# A fitted model's guesses

When an Al0.8125Ga0.1875As/Al0.625Ga0.375As0.6875Sb0.3125 heterostructure, strained to GaAs (110) is calculated with ML-HSE06 + spin-orbit coupling (remark: this method failed a lab check), the hole barrier from the first layer into the second is -0.7 eV.